# Predictions of a model fitted to DFT

crystal, method, result
hexagonal MoTe2(0001) with an orthorhombic InS(100) overlayer, ML-r2SCAN+rVV10 with HSE06 band edges, valence band offset ΔEv (positive if lower in MoTe2) -1.79 eV
P21/c SrNb2O6(010) on R-3m Bi2Se3(0001), ML-r2SCAN+rVV10 with HSE06 band edges, valence band offset ΔEv (positive if lower in Bi2Se3) -1.90 eV
orthorhombic As2O5(101) with a cubic PbS(110) overlayer, ML-r2SCAN+rVV10 with HSE06 band edges, valence band offset ΔEv (positive if lower in As2O5) 3.21 eV
"rock-salt MgO(100) with a tetragonal Zn3P2(100) overlayer, coincidence cell 2", ML-r2SCAN+rVV10 with HSE06 band edges, valence band offset ΔEv (positive if lower in MgO) 2.72 eV